Formula & Symmetry & Method & Remark & top zone-centre optical mode [cm-1] \\
\hline
Ba$_{3}$CdSn$_{4}$O$_{12}$ & #47 & ML-DFT-r2SCAN & without LO-TO splitting & 750 \\
CrVO(PO$_{4}$) & #15 & ML-r²SCAN+U & without LO-TO splitting & 1056 \\
Sc$_{2}$HfTe$_{5}$ & #62 & ML-DFT-r2SCAN & without LO-TO splitting & 234 \\
GeB$_{3}$ & #12 & ML-DFT-r2SCAN & without LO-TO splitting & 1066 \\
vacancy-ordered double perovskite Rb$_{2}$TiBr$_{6}$ & - & ML-r²SCAN+rVV10 & without LO-TO splitting & 264 \\
CoK$_{5}$O$_{8}$ & #216 & ML-DFT-r2SCAN & without LO-TO splitting & 860 \\
Tl3AuTe2 & P-1 & ML-DFT-r2SCAN & without LO-TO splitting & 142 \\
LiLa2VS6 & P-1 & ML-DFT-r2SCAN & without LO-TO splitting & 474 \\
VN3S2Cl2 & P-1 & ML-r²SCAN+rVV10 & without LO-TO splitting & 1429 \\
V$_{3}$PdC & #12 & ML-DFT-r2SCAN & without LO-TO splitting & 735 \\
TaAg3As6IrO18 & P1 & ML-DFT-r2SCAN & without LO-TO splitting & 925 \\
Ce$_{3}$BiO$_{4}$Cl$_{4}$ & #25 & ML-r²SCAN+U & without LO-TO splitting & 514 \\
Sr$_{4}$Ca$_{2}$H$_{3}$N$_{3}$ & #166 & ML-r²SCANh & without LO-TO splitting & 883 \\
ZrPtSn & #216 & ML-DFT-r2SCAN & without LO-TO splitting & 194 \\
TiSn$_{7}$O$_{16}$ & #71 & ML-DFT-HSE06 & without LO-TO splitting & 794 \\
C$_{2}$O$_{2}$N$_{2}$Br$_{2}$ & #19 & ML-r²SCAN+rVV10 & without LO-TO splitting & 1993 \\